Wherever a method is named below, the value is a machine-learned estimate of what it would give, not a calculation or measurement. Some random noise has been added.

This section concerns an interstitial Pd atom and an interstitial O atom on neighbouring sites in C (Fd-3m), whose pair binding energy (neutral charge states, negative if unbound) in ML-estimated HSE06 is 3.52 eV.
Density functional theory with ML-estimated HSE06 puts the defect binding energy (pair and separate parts all uncharged, positive means bound) for a vacant Ti site and Zr substituting for Ti in adjacent positions in the SrTiO3 lattice at -0.3 eV.
Within ML-estimated HSE06, the binding energy for a defect pair in TiO2 (I41/amd) with H substituting for O next to interstitial Mn (remark: all defects neutral) comes to 1.8 eV.
The binding energy (separated minus paired, all defects neutral) obtained with ML-estimated HSE06 for a vacancy on the Ga sublattice and the S-on-P substitution side by side in GaP is 2.79 eV.
The ML-estimated HSE06 pair binding energy for a single Ru adatom next to one Co atom adsorbed on the sheet in monolayer WS2 (remark: all defects neutral) is 1.1 eV.
The ML-estimated HSE06 defect-pair binding energy (all species neutral, positive for attraction) for the product of an extra Hf atom between lattice sites falling into the C vacancy in 3C-SiC is 4.2 eV.
